Estimated by a model fitted to DFT

{"formula": "monoclinic HfO2", "case": "interstitial O next to Cr at an interstitial site", "xc": "ML-estimated HSE06", "remark": "shallow levels aren't counted", "0/-1 level, VBM-referenced [eV]": 3.47}